Machine-learning estimates, not calculations

Q: What does surrogate r2SCAN+rVV10 give for a tetragonal CuAu(001)/hexagonal Be(0001) junction?
A: The ideal work of separation is 3.51 J m-2.

Q: What does surrogate r2SCAN+rVV10 give for a cubic YZn(110)/hexagonal AlN(11$\bar{2}$0) junction (remark: this method failed a lab check: work of separation)?
A: The ideal work of separation is 1.88 J m-2.

Task: estimate the surrogate r2SCAN+rVV10 result for an A15 Nb$_{3}$Au(111)/hexagonal ZnS(0001)A [4H polytype] junction (remark: this method failed a lab check: work of separation).
Answer: ideal work of separation 2.62 J m-2

Q: What does surrogate r2SCAN+rVV10 give for a cubic MgTe$_{2}$(110)/ferroelectric orthorhombic HfO$_{2}$(110) junction?
A: The ideal work of separation is 1.17 J m-2.

Task: estimate the surrogate r2SCAN+rVV10 result for P63/mmc NbSe2(0001) on P63/mcm Ti5Si3(0001).
Answer: ideal work of separation 2.12 J m-2

Task: estimate the surrogate r2SCAN+rVV10 result for a cubic CsCl(100)/tetragonal BaWO$_{4}$(001) junction.
Answer: ideal work of separation 0.51 J m-2

Q: What does surrogate r2SCAN+rVV10 give for a B$_{27}$-TiB(001)/rhombohedral CuGaO$_{2}$(01$\bar{1}$2) junction (remark: this method failed a lab check: work of separation)?
A: The ideal work of separation is 3.13 J m-2.

Task: estimate the surrogate r2SCAN+rVV10 result for a CsCl-type LiTl(111)/D0a TaNi$_{3}$(001) junction.
Answer: ideal work of separation 2.47 J m-2